Surrogate-model predictions

{"compound": "TaC(100) (Fm-3m) deposited on TmN(100) (Fm-3m)", "method": "surrogate r2SCAN+rVV10", "remark": "this method failed a lab check: work of separation", "work of separation W_sep [J/m^2]": 1.5}
{"compound": "As2S3(010) (P21/c) deposited on RbBr(110) (Fm-3m)", "method": "surrogate r2SCAN+rVV10", "work of separation W_sep [J/m^2]": 0.2}
{"compound": "Fm-3m K2Pt(111) on Fm-3m LiBr(100)", "method": "surrogate r2SCAN+rVV10", "work of separation W_sep [J/m^2]": 0.2}
{"compound": "SrSi6N8(100) (Imm2) deposited on KNdTe2(10-14) (R-3m)", "method": "surrogate r2SCAN+rVV10", "work of separation W_sep [J/m^2]": 1.2}
{"compound": "Rb2S3(110) (Cmc21) deposited on BiVO4(110) (C2/c)", "method": "surrogate r2SCAN+rVV10", "work of separation W_sep [J/m^2]": 0.5}
{"compound": "Pd(111) on Sr-ended SrHfO3(101) (orthorhombic perovskite structure)", "method": "surrogate r2SCAN+rVV10", "remark": "this method failed a lab check: a work of adhesion's change between two substrates", "work of separation W_sep [J/m^2]": 1.2}
{"compound": "Y3Ge5(011) (Fdd2) deposited on MoO2(001) (P42/mnm)", "method": "surrogate r2SCAN+rVV10", "work of separation W_sep [J/m^2]": 1.9}
{"compound": "HfO2(111) (Fm-3m) deposited on AlN(0001)B (P63mc)", "method": "surrogate r2SCAN+rVV10", "work of separation W_sep [J/m^2]": 3.1}